Predictions of a model fitted to DFT (not calculations).

[ML-PBEsol] Hf2Nb24Pd13Pb4 (Fmmm): compression modulus = 151 GPa
[ML-HSE06 + spin-orbit coupling] MgS0.5625Se0.4375/In0.25Al0.75As0.8125Sb0.1875 heterojunction on InP(001) (remark: this method failed a lab check): conduction band offset of the second layer with respect to the first layer = -0.09 eV
[ML-r2SCAN] Y2Mn3Ge2Au6 (P63mc), Au and Ge on each other's sites, charge: 0: formation energy of a close antisite pair = 0.41 eV
[ML-r²SCAN+rVV10] (113) HfZn2Ga surface (P4/mmm): γ_surf = 2.08 J m⁻²
[ML-r²SCANh] Sr6CaHf(AuO3)6 (R-3): static k value = 13.2
[ML-HSE06] Ag4Ga20TeS31 (P-42_1m): estimated energy gap = 2.14 eV
[ML-r²SCAN+U] V4ZnGa4CoO20 (P2_12_12_1): effective mass (holes) = 10.7 m₀
[ML-r²SCAN+rVV10 with HSE06 band edges] HgCd3Te4 (P-4m2), Li on Hg's site (remark: further charges may be stable): (+1/0) defect level above the top of the valence band = 0.01 eV